Estimates, from a fitted model

Columns: ML-estimated band-gap energy [electron-volts]; ML-estimated volume per atom [Å³]; ML-estimated bulk modulus K [GPa]
TiP2Te6 0.53 30 19.8
Ag2BaSiS4 2.40 23 49.6
SrTlBr3 3.76 34 19.3
TbGdS3 [Pnma] 2.12 22 81
Rb0.2K0.8H 4.70 24 14.4
DyBiO3 [Pnma] 2.79 15.1 99
Rb2In3AgTe6 1.23 36 19.7
FeAg2AsS4 1.54 21 54
Ag2SnAs2Se4.8S1.2 1.42 24 29.5
CeCd0.7Sb0.8S1.2 1.09 26 59
GaSb0.9As0.1 0.65 28 58
Sr1.78Eu0.22GeS4 2.41 25 43.5
CdAg2SnTe4 0.70 33 38.5
NaCd4Sb3 0.33 28 33.5
Zn2BH8N5 3.92 9.2 37.0
Ag3SBr0.22I0.78 1.03 23 43.9
Sn0.48Ca0.52O 2.60 17.0 51
Zn0.65Hg0.35Te 0.99 30 46.6
Hg0.09Sn0.8Se0.2Te0.91 0.39 31 35.9
Lu2Ti3ZnS10 0.99 20 67
BaB5.85N0.15 2.16 11.1 148
NaH7O4 6.54 8.5 21.7
BaMgSe4Sn 2.14 31 28.0
Ge0.98Si0.02O2 [Pbcn] 4.85 9.1 260